Surrogate-model predictions

According to ML-predicted r2SCAN+rVV10, TiN (001)/SrO (001) (remark: this method failed a lab check: a work of adhesion's change between two substrates) has a work of separation of 0.81 J m-2.

At the ML-predicted r2SCAN+rVV10 level, MnGa (001) on Mo5Si3 (110) shows a work of separation of 4.06 J m-2.

According to ML-predicted r2SCAN+rVV10, cubic La (111) on MoP (10-11) has a work of separation of 3.21 J m-2.

According to ML-predicted r2SCAN+rVV10, AlP (100) on KSmS2 (10-14) has a work of separation of 0.84 J m-2.

According to ML-predicted r2SCAN+rVV10, AlAs (111)A on SrF2 (111) has a work of separation of 1.12 J m-2.

At the ML-predicted r2SCAN+rVV10 level, PdCu3 (110) on YNi2 (110) shows a work of separation of 4.23 J m-2.

According to ML-predicted r2SCAN+rVV10, ZrTe2 (0001) on TbHg (111) has a work of separation of 1.6 J m-2.

At the ML-predicted r2SCAN+rVV10 level, Rh (111)/C49-type TiSi2 (010) (remark: this method has passed no lab check, and failed one on pairs that react) shows a work of separation of 4.88 J m-2.

According to ML-predicted r2SCAN+rVV10, Pt (100) on V3Sb (110) has a work of separation of 6.77 J m-2.

At the ML-predicted r2SCAN+rVV10 level, Pm-3m HfIr3(100) on Pm-3m FeRh(110) shows a work of separation of 5.13 J m-2.

According to ML-predicted r2SCAN+rVV10, Mo (111) on TaB2 (0001) has a work of separation of 4.65 J m-2.

According to ML-predicted r2SCAN+rVV10, Fm-3m LiI(100) on R-3 Ba2BiSbO6(10-14) has a work of separation of 0.68 J m-2.

At the ML-predicted r2SCAN+rVV10 level, I4/mcm Co2B(211) on P4/mmm K2PtCl4(001) (remark: this method failed a lab check: work of separation) shows a work of separation of 0.28 J m-2.

At the ML-predicted r2SCAN+rVV10 level, Co (0001)/Na2O (111) (remark: this method failed a lab check: a work of adhesion's change between two substrates) shows a work of separation of 0.63 J m-2.

According to ML-predicted r2SCAN+rVV10, SrCuAs (0001) on hexagonal MoTe2 (0001) has a work of separation of 0.7 J m-2.

At the ML-predicted r2SCAN+rVV10 level, P63/mmc NiSb(10-11) on Cmcm ZrGe2(021) shows a work of separation of 2.13 J m-2.

At the ML-predicted r2SCAN+rVV10 level, Bi2MgO6 (110) on cubic C (110) shows a work of separation of 2.75 J m-2.

According to ML-predicted r2SCAN+rVV10, Pm-3n Mo3Si(100) on Fm-3m NaF(100) (remark: this method failed a lab check: work of separation) has a work of separation of 0.64 J m-2.

At the ML-predicted r2SCAN+rVV10 level, ZnIn2Te4 (100) on cubic GeTe (110) shows a work of separation of 0.32 J m-2.

At the ML-predicted r2SCAN+rVV10 level, Ra (110) on CdTe (110) (remark: this method failed a lab check: work of separation) shows a work of separation of 1.06 J m-2.

According to ML-predicted r2SCAN+rVV10, I41/amd Sn(101) on Pnma Co2Si(101) has a work of separation of 2.9 J m-2.

At the ML-predicted r2SCAN+rVV10 level, LiF (100) on MgH2 (110) shows a work of separation of 0.55 J m-2.

According to ML-predicted r2SCAN+rVV10, PtSn2 (110) on K2Se3 (110) (remark: this method failed a lab check: work of separation) has a work of separation of 0.54 J m-2.

At the ML-predicted r2SCAN+rVV10 level, Cu (110) on t-HfO2 (001) (remark: this method failed a lab check: work of separation) shows a work of separation of 1.19 J m-2.